Approximate values: calculated results with some random noise added.

With the approximate HSE06 + spin-orbit coupling functional, the valence band offset (In0.125Al0.3125Ga0.5625N relative to In0.1875Al0.8125N) for In0.125Al0.3125Ga0.5625N/In0.1875Al0.8125N on GaN(10−10) (remark: this method failed a lab check: barrier for holes) works out to about -0.06 eV.
[approximate HSE06 + spin-orbit coupling] The valence band offset (In0.125Al0.875N relative to In0.25Al0.75N) for an InxAl1−xN (x = 0.125)/InxAl1−xN (x = 0.25) heterostructure, coherently strained to (0001)-oriented GaN (remark: this method failed a lab check: barrier for holes) is about -0.19 eV.
When a HgxMg1−xSe (x = 0.0625)/Zn0.625Mg0.375S0.25Te0.75 heterostructure, coherently strained to (001)-oriented ZnTe is treated with approximate HSE06 + spin-orbit coupling, the valence band offset (Hg0.0625Mg0.9375Se relative to Zn0.625Mg0.375S0.25Te0.75) is -1.0 eV.
Estimated valence band offset (Al0.375Ga0.625Sb relative to ZnTe) for Al0.375Ga0.625Sb/ZnTe on Al0.375Ga0.625Sb(110) (approximate HSE06 + spin-orbit coupling): 0.69 eV.
Question: For CaZrO3/SrHfO3 on Sr0.5Ca0.5Zr0.75Sn0.25O3(001), what is the valence band offset (CaZrO3 relative to SrHfO3) in approximate dielectric-dependent hybrid + spin-orbit coupling? Answer: 0.09 eV.
Note that the approximate dielectric-dependent hybrid + spin-orbit coupling valence band offset (β-AlIn0.5Ga0.5O3 relative to β-Al0.5Ga1.5O3) for a β-AlInxGa1−xO3 (x = 0.5)/β-(AlxGa1−x)2O3 (x = 0.25) heterostructure, coherently strained to (−201)-oriented β-Ga2O3 (remark: this method failed a lab check: barrier for holes) is 0.22 eV.
For reference, the approximate HSE06 + spin-orbit coupling valence band offset (In0.375Al0.375Ga0.25As relative to In0.3125Al0.6875As) for an In0.375Al0.375Ga0.25As/InxAl1−xAs (x = 0.3125) heterostructure, coherently strained to (001)-oriented In0.3125Al0.6875As is about 0.0 eV.
With exchange and correlation described by approximate dielectric-dependent hybrid + spin-orbit coupling, the valence band offset (β-Al0.75Ga1.25O3 relative to β-Al0.75In0.25GaO3) for a β-(AlxGa1−x)2O3 (x = 0.375)/β-AlxIn1−xGaO3 (x = 0.75) heterostructure, coherently strained to (010)-oriented β-Ga2O3 (remark: this method failed a lab check: barrier for holes) is -0.11 eV.
The approximate HSE06 + spin-orbit coupling result for the valence band offset (GaAs0.0625Sb0.9375 relative to Al0.3125Ga0.6875Sb) of a GaAs1−xSbx (x = 0.9375)/AlxGa1−xSb (x = 0.3125) heterostructure, coherently strained to (110)-oriented GaSb is 0.2 eV.
We consider β-Al0.5In0.25Ga1.25O3/β-Al0.75In0.5Ga0.75O3 on β-Al0.75In0.5Ga0.75O3(−201) (remark: this method failed a lab check: barrier for holes), for which the approximate dielectric-dependent hybrid + spin-orbit coupling valence band offset (β-Al0.5In0.25Ga1.25O3 relative to β-Al0.75In0.5Ga0.75O3) is about -0.06 eV.
For an AlSb/AlxGa1−xSb (x = 0.625) heterostructure, coherently strained to (001)-oriented AlSb, the approximate HSE06 + spin-orbit coupling valence band offset (AlSb relative to Al0.625Ga0.375Sb) is about -0.05 eV.
Turning to In0.5625Ga0.4375As0.3125P0.6875/In0.0625Ga0.9375As on GaAs(001), the approximate HSE06 + spin-orbit coupling valence band offset (In0.5625Ga0.4375As0.3125P0.6875 relative to In0.0625Ga0.9375As) amounts to -0.21 eV.
Approximate HSE06 + spin-orbit coupling | an Al0.5Ga0.5As0.9375P0.0625/GaAs heterostructure, coherently strained to (110)-oriented GaAs | valence band offset (Al0.5Ga0.5As0.9375P0.0625 relative to GaAs) | -0.38 eV
Estimated valence band offset (Cd0.125Mg0.875S relative to Ge) for a CdxMg1−xS (x = 0.125)/Ge heterostructure, coherently strained to (110)-oriented Ge (approximate HSE06 + spin-orbit coupling): about -3.0 eV.
The short answer is that the approximate HSE06 + spin-orbit coupling valence band offset (In0.3125Ga0.6875P relative to In0.4375Al0.5625P) for an InxGa1−xP (x = 0.3125)/InxAl1−xP (x = 0.4375) heterostructure, coherently strained to (001)-oriented GaAs is 0.39 eV.
For reference, the approximate HSE06 + spin-orbit coupling valence band offset (GaSb relative to GaAs0.1875Sb0.8125) for GaSb/GaAs0.1875Sb0.8125 on GaSb(001) is -0.4 eV.
Going by approximate dielectric-dependent hybrid + spin-orbit coupling, the valence band offset (K0.5Na0.5NbO3 relative to NaTaO3) for a KxNa1−xNbO3 (x = 0.5)/NaTaO3 heterostructure, coherently strained to (001)-oriented SrTiO3 should be about 0.4 eV.
